Approximate values: calculated results with some random noise added.

Approximate HSE06 | Ga on Hf's site next to La on Zr's site in HfZrO4 (Pc, an ordered alloy) (remark: some electrons of Ga_Hf–La_Zr(-4) may be the host's own; the host may rearrange around Ga_Hf–La_Zr(-4)) | metastable charge-state transition level (3-/4-) under the CBM | about -0.11 eV
Here the metastable charge-state transition level (1+/0) under the CBM for substitutional N on the O site in ordered Hf₀.₅Zr₀.₅O₂ (Pc, #7, ordered alloy) is given by approximate HSE06 as about 3.65 eV.
Going by approximate HSE06, the metastable charge-state transition level (1+/0) under the CBM for Al on Y's site next to Ge on Y's site in cubic Y2O3 (Ia-3) should be 1.08 eV.
The approximate HSE06 number for the metastable charge-state transition level (1+/0) under the CBM of a Cd vacancy defect adjacent to substitutional As on the Te site in CdTe (remark: the host may rearrange around As_Te–v_Cd(0); As_Te–v_Cd can rearrange into a lower defect) is about 0.53 eV.
The metastable charge-state transition level (3+/2+) under the CBM for H in an interstitial position adjacent to substitutional N on the O site in InGaZnO₄ (P2/m, #10, ordered alloy), according to approximate HSE06, is about 2.1 eV.
Q: What is the approximate HSE06 metastable charge-state transition level (1+/0) under the CBM for substitutional P on the N site adjacent to substitutional Cd on the Ga site in GaN (remark: Cd_Ga–P_N can rearrange into a lower defect)? A: about 3.13 eV.
The approximate HSE06 prediction for the metastable charge-state transition level (1-/2-) under the CBM of substitutional B on the Al site adjacent to substitutional B on the Al site in AlN (remark: some electrons of B_Al–B_Al(-2) may be the host's own) is 0.99 eV.
The approximate HSE06 value of the metastable charge-state transition level (1+/0) under the CBM for Zn on Ga's site next to interstitial Ga in wurtzite GaN (P63mc) (remark: Zn_Ga–Ga_i(0) has rearranged away from the named sites) is about 0.7 eV.
Result for substitutional Si on the La site adjacent to substitutional Si on the La site in hexagonal La₂O₃ (P3̄m1, #164), approximate HSE06 level, metastable charge-state transition level (2+/1+) under the CBM: 0.4 eV.
